These calculated values have been blurred a little, so none is exact

We ran approximate HSE06 on a nearest-neighbor pair of a N_C substitution and a nitrogen atom occupying a carbon site in 3C-SiC in F-43m and found that its energy lowering upon pairing, N_C(+1) + N_C(+1) → N_C–N_C(+2) is -0.37 eV.
When chlorine at an oxygen site beside carbon on the oxygen site in monoclinic ZrO2 is calculated with approximate HSE06 (remark: a level of C_O–Cl_O may be missing), the binding energy when E_F lies at mid-gap is -0.13 eV.
When the nearest-neighbour configuration of a single Ni interstitial and B substituting for Si in silicon is calculated with approximate HSE06, the binding energy of the neutral pair is 0.29 eV.
We ran approximate HSE06 on substitutional S on the C site and interstitial H on neighbouring sites in C in Fd-3m and found that its binding energy with pair and constituents neutral is 3.19 eV.